Rough figures, taken from calculations and perturbed at random

When Sc(Zr)-La(Zr) in monoclinic zirconia in P2₁/c, No. 14 is calculated with approximate HSE06, the association energy for Fermi level in the middle of the gap (positive if bound) is -0.18 eV. We ran approximate HSE06 on F on N's site next to Mn on Ga's site in wurtzite GaN in P63mc and found that its association energy for Fermi level at the valence band maximum (positive if bound) is -0.88 eV. When interstitial Zn diffusion in 3C-silicon carbide (2+ charge state) is calculated with approximate r²SCAN, the three-dimensional migration energy is 2.02 eV. We ran approximate HSE06 on In(Hf)-Al(Hf) in baddeleyite-type hafnium oxide (remark: the host may rearrange around Al_Hf–In_Hf(+1); a lower state of Al_Hf–In_Hf(+1) may be missing; the host may rearrange around Al_Hf–In_Hf(0)) and found that its ε(0/+1) − Ev is 0.64 eV. We ran approximate HSE06 on Sn(Si)-C(Si) in alpha-quartz silica in P3₂21, No. 154 and found that its association energy for (C(Si)-Sn(Si))• formed from C(Si)• + Sn(Si)× (positive if bound) is 0.55 eV.